Machine-learning estimates, not calculations

1. monoclinic HfO2, V_Hf-V_Hf pair: ML-HSE06 energy lowering upon pairing, v_Hf(-2) + v_Hf(-2) → v_Hf–v_Hf(-4) 1.39 eV